At the ML-r2SCAN+rVV10 with HSE06 band edges level, Ti₃AlC₂(0001) on an InGaO₃(0001) substrate (remark: this method failed a lab check) shows an n-SBH of -0.31 eV.
At the ML-r2SCAN level, SnRu₂LaSb [P4/nmm, no. 129] shows an ω_p of 3.19 eV.
According to ML-r2SCAN, GaMn₃H [P4mm, no. 99] has a predicted E_gap of 0.00 eV.
At the ML-r2SCAN+rVV10 level, P-4m2 Ga2AsP(112) [zincblende (110)] on Fm-3m CaS(100) (remark: this method failed a lab check) shows a work per unit area to separate the interface into two free surfaces of 0.38 J m⁻².
According to ML-r2SCAN with HSE06 band edges, Rh2P on ZnTe(001) (remark: this method failed a lab check) has an n-SBH of 1.37 eV.
According to ML-r2SCAN+U, Cu(NO3)2·6H2O [P-1] has a predicted E_gap of 2.67 eV.
According to ML-r2SCAN, the HfSiO₄–Mn₃Ir interface (remark: a learned potential made the glass) has a work of adhesion W_ad for rigid separation of 1.42 J m⁻².
According to ML-RPBE, a (001) slab of CoLa₄Ta₅ [P4/mmm, no. 123] has an O adsorption energy (RPBE) of -2.53 eV.